# Neural-network predictions

Crystal	Space group	Method	Remark	Result
interface of Ge0.875Si0.125 with Ge0.125Si0.875, coherently strained to (110)-oriented Si0.78125Ge0.21875	-	ML-HSE06 + spin-orbit coupling	this method failed a lab check	conduction band offset E_c(Si0.875Ge0.125) − E_c(Si0.125Ge0.875) -0.22 eV
FeSb2	Pnnm	ML-r²SCAN	-	plasma frequency ω_p 1.59 eV